# Neural-network predictions for possibly hypothetical materials (not simulated directly)

[ML-r2SCAN, quasi-harmonic to first order] ordered TcSn1.5Ge0.5O6 in P1, #1: average linear CTE at 300 K (r2SCAN) = 4.5 ppm/°C
[ML-r2SCAN+rVV10] K4Cr2CuAgS8 in R-3m, #166 (remark: without LO-TO splitting): highest phonon wavenumber at q = 0 (without LO–TO splitting) = 436 cm^-1